Surrogate-model predictions

Formula & Symmetry & System & Functional & Result \\
\hline
α-Al2O3 & R-3c & complex of a F atom occupying an O site and an extra, interstitial Cl atom & ML-predicted HSE06 & pair binding energy (F_O(+1) + Cl_i(+1) → F_O–Cl_i(+2)) 0.01 eV \\
m-HfO2 & - & Ca on Hf's site next to Ca on Hf's site & ML-HSE06 & binding energy (positive if they attract) (between neutral defects) 0.58 eV \\
α-quartz SiO2 & - & zinc in place of one silicon atom beside nitrogen at an oxygen site & ML-HSE06 & complex binding energy with E_F at mid-gap 0.52 eV \\
rhombohedral perovskite LaAlO3 & - & Zn atom occupying a La site next to a Be_i interstitial & surrogate HSE06 & complex binding energy for total charge +2 1.03 eV \\
silicon & - & Al on the Si sublattice directly beside the Si monovacancy & estimated HSE06 & binding energy in the neutral charge state 1.76 eV \\
wurtzite GaN & - & P_Ga-P_N complex & estimated HSE06 & binding energy when E_F lies at the valence band's top 0.3 eV \\
diamond & - & complex of substitutional phosphorus on the carbon sublattice and a copper atom at an interstitial site & estimated HSE06 & binding energy when E_F lies at mid-gap -0.61 eV \\
bixbyite In2O3 & Ia-3 & complex of Ca substituting for In and interstitial F & estimated HSE06 & binding energy (Fermi level at the host's own trapped hole's level) 0.47 eV \\
h-BN & P63/mmc & P_B-Zn_B complex & surrogate HSE06 & pair binding energy at total charge -1 0.75 eV \\
monoclinic ZrO2 & - & Si_Zr substitution beside substitutional Ba on the Zr sublattice & ML-predicted HSE06 & binding energy (positive if they attract) (Ba_Zr(-2) + Si_Zr(0) → Ba_Zr–Si_Zr(-2)) 1.19 eV \\
zinc-blende GaAs & - & Ge_Ga-C_i complex & ML-predicted HSE06 & binding energy (positive if they attract) (Ge_Ga(+1) + C_i(0) → Ge_Ga–C_i(+1)) 0.24 eV \\
monoclinic Ga2O3 & - & B on Ga's site next to Hf on Ga's site & ML-estimated HSE06 & binding energy (positive if they attract) (B_Ga(+1) + Hf_Ga(+1) → B_Ga–Hf_Ga(+2)) -0.12 eV \\
MgO & Fm-3m & Ga_O-Sc_Mg pair & estimated HSE06 & pair binding energy (Ga_O(-1) + Sc_Mg(0) → Ga_O–Sc_Mg(-1)) 0.84 eV \\
zinc-blende SiGe & - & Fe interstitial beside B replacing a Si atom, an ordered alloy & ML-predicted HSE06 & fixed-charge binding energy (q = +1) 0.54 eV \\
4H-SiC & - & W_Si-N_i complex & ML-estimated HSE06 & binding energy when E_F lies at the conduction band's bottom 1.23 eV \\
Si2N2O & Cmc21 & one Ag atom in place of a host Si atom paired with a single H interstitial at nearest-neighbour distance & ML-estimated HSE06 & binding energy (attraction positive) for Ag_Si(-1) + H_i(+1) → Ag_Si–H_i(0) 2.01 eV \\
rutile TiO2 & - & Br_O-I_O pair & surrogate HSE06 & binding energy for Br_O(+1) + I_O(+3) → Br_O–I_O(+4) 0.04 eV \\
Hf0.5Zr0.5O2 in hafnia's polar orthorhombic form, with Hf and Zr in alternate (001) planes & - & Mg_Hf-Na_i complex & surrogate HSE06 & energy gain upon Mg_Hf(-2) + Na_i(+1) → Mg_Hf–Na_i(-1) 0.97 eV \\
rutile SnO2 & - & Hf_Sn-V_Sn pair & ML-estimated HSE06 & binding energy for all-neutral constituents 1.06 eV \\
germanium & - & Cl_Ge-Ni_i pair & ML-estimated HSE06 & binding energy associated with Cl_Ge(+2) + Ni_i(0) → Cl_Ge–Ni_i(+2) 0.3 eV \\
wurtzite AlN & - & Sr in place of one Al atom paired with a Zn_Al substitution & ML-predicted HSE06 & energy lowering upon pairing, Sr_Al(+1) + Zn_Al(0) → Sr_Al–Zn_Al(+1) 0.6 eV \\
bulk 2H-WS2 & - & silicon in place of one tungsten atom next to a vacancy on the sulfur site & estimated HSE06 & binding energy when E_F lies at the valence band's top 0.38 eV \\
InGaZnO4 & P2/m & substitutional Nb on the Zn site and the Si-on-Ga substitution side by side, an ordered alloy & surrogate HSE06 & binding energy (positive if they attract) (between neutral defects) -0.19 eV \\